cubic boron monophosphide in F-43m, No. 216, B_i, in the growth environment that most promotes this defect | ML-r2SCAN+rVV10 with HSE06 band edges (remark: further charges may be stable) | formation energy with Fermi level at valence band top (charge +1): 5.51 eV
orthorhombic MgBa4Si2N6 in Fddd, No. 70, P_Si, in the growth environment that most promotes this defect | ML-r2SCAN with HSE06 band edges (remark: further charges may be stable) | formation energy with Fermi level at valence band top (charge +1): -1.69 eV
SrIn2O4 in Pna21, Sn on In's site, in the growth that favours it most | ML-r2SCAN with HSE06 band edges (remark: further charges may be stable) | formation energy with Fermi level at valence band top (charge +1): -2.52 eV
tetragonal PdLa2BaO5 in P4/mbm, No. 127, Br_O, in the growth environment that most promotes this defect | ML-r2SCAN with HSE06 band edges (remark: further charges may be stable) | formation energy with Fermi level at valence band top (charge +1): 0.51 eV
monoclinic Rh4YAc3O12 in Pc, No. 7, Y_Rh, in the growth environment that most promotes this defect | ML-r2SCAN with HSE06 band edges (remark: further charges may be stable) | formation energy with Fermi level at valence band top (charge +1): 1.05 eV
cubic elemental boron in Fd-3m, No. 227, H_i, in the growth environment that most promotes this defect | ML-r2SCAN with HSE06 band edges (remark: further charges may be stable) | formation energy with Fermi level at valence band top (charge +1): 1.67 eV
HfS2 in Fd-3m, interstitial H, in the growth that favours it most | ML-r2SCAN with HSE06 band edges (remark: further charges may be stable) | formation energy with Fermi level at valence band top (charge +1): -0.19 eV
triclinic InZn3LiSe5 in P1, No. 1, In_Zn, in the growth environment that most promotes this defect | ML-r2SCAN with HSE06 band edges (remark: further charges may be stable) | formation energy with Fermi level at valence band top (charge +1): -1.41 eV
tetragonal AlBa2SbO6 in I4/m, No. 87, Al_Sb, in the growth environment that most promotes this defect | ML-r2SCAN with HSE06 band edges (remark: further charges may be stable) | formation energy with Fermi level at valence band top (charge +1): 2.60 eV
low-pressure magnesium boronitride, Sr_Mg, in the growth environment that most promotes this defect | ML-r2SCAN with HSE06 band edges (remark: further charges may be stable) | formation energy with Fermi level at valence band top (charge +1): 0.98 eV
orthorhombic chromic anhydride in Pna21, No. 33, O_i, in the growth environment that most promotes this defect | ML-r2SCAN with HSE06 band edges (remark: further charges may be stable) | formation energy with Fermi level at valence band top (charge +1): 0.64 eV
rhombohedral Bi2TeS2 in R3m, No. 160, Ga_Bi, in the growth environment that most promotes this defect | ML-r2SCAN+rVV10 with HSE06 band edges (remark: further charges may be stable) | formation energy with Fermi level at valence band top (charge +1): 0.77 eV
cubic ordered Mg0.25Cd0.75Te in P-43m, No. 215, Fe_Mg, in the growth environment that most promotes this defect | ML-r2SCAN+rVV10 with HSE06 band edges (remark: further charges may be stable) | formation energy with Fermi level at valence band top (charge +1): -0.04 eV
CoB10O16 in R3m, B vacancy, in the growth that favours it most | ML-r2SCAN with HSE06 band edges (remark: further charges may be stable) | formation energy with Fermi level at valence band top (charge +1): 4.55 eV
triclinic Tl2SiS3 in P-1, No. 2, Br_S, in the growth environment that most promotes this defect | ML-r2SCAN+rVV10 with HSE06 band edges (remark: further charges may be stable) | formation energy with Fermi level at valence band top (charge +1): -0.66 eV
monoclinic Cu2Ge3O8 in C2/m, No. 12, O_i, in the growth environment that most promotes this defect | ML-r2SCAN with HSE06 band edges (remark: further charges may be stable) | formation energy with Fermi level at valence band top (charge +1): 1.91 eV
zircon-type holmium(III) arsenate, H_i, in the growth environment that most promotes this defect | ML-r2SCAN with HSE06 band edges (remark: further charges may be stable) | formation energy with Fermi level at valence band top (charge +1): -2.17 eV
KBePO4 in Pna21, Sb on Be's site, in the growth that favours it most | ML-r2SCAN with HSE06 band edges (remark: further charges may be stable) | formation energy with Fermi level at valence band top (charge +1): -1.57 eV
orthorhombic ZnBa2Sb2 in Ibam, No. 72, Eu_Ba, in the growth environment that most promotes this defect | ML-r2SCAN+rVV10 with HSE06 band edges (remark: further charges may be stable) | formation energy with Fermi level at valence band top (charge +1): 0.29 eV
tetragonal SnBeLi2S4 in I-4, No. 82, Sr_Li, in the growth environment that most promotes this defect | ML-r2SCAN with HSE06 band edges (remark: further charges may be stable) | formation energy with Fermi level at valence band top (charge +1): -0.48 eV
tetragonal platinous sulfide in P42/m, No. 84, F_S, in the growth environment that most promotes this defect | ML-r2SCAN with HSE06 band edges (remark: further charges may be stable) | formation energy with Fermi level at valence band top (charge +1): 0.35 eV
rhombohedral lanthanum aluminium oxide in R-3c, No. 167, Zr_La, in the growth environment that most promotes this defect | ML-r2SCAN with HSE06 band edges (remark: further charges may be stable) | formation energy with Fermi level at valence band top (charge +1): -2.13 eV
orthorhombic ZrCs2Te3 in Cmcm, No. 63, V_Te, in the growth environment that most promotes this defect | ML-r2SCAN+rVV10 with HSE06 band edges (remark: further charges may be stable) | formation energy with Fermi level at valence band top (charge +1): 0.30 eV
AcPO4 in I41/amd, F on O's site, in the growth that favours it most | ML-r2SCAN with HSE06 band edges (remark: further charges may be stable) | formation energy with Fermi level at valence band top (charge +1): -2.46 eV